compound	space group	method	remark	result
InSb$_{0.125}$P$_{0.875}$/InP$_{0.375}$As$_{0.625}$ interface on a (001) In$_{0.5625}$Al$_{0.4375}$As substrate	-	ML-HSE06 + SOC	this method failed a lab check	E$_v$(InP$_{0.875}$Sb$_{0.125}$) - E$_v$(InAs$_{0.625}$P$_{0.375}$) -0.03 eV
non-crystalline ZnO–SiO$_2$–SnO$_2$ (46 mol% ZnO, 34 mol% SiO$_2$, 20 mol% SnO$_2$)	-	ML-r²SCAN+rVV10	a learned potential made the glass	Young's modulus 89 GPa
Cr$_2$AsS$_5$	C2/m	ML-HSE	-	estimated E$_{gap}$ 0.87 eV
Pt$_8$K$_2$Rb	P6$_3$/mmc	ML-r²SCAN	-	free-carrier plasma frequency 3.89 eV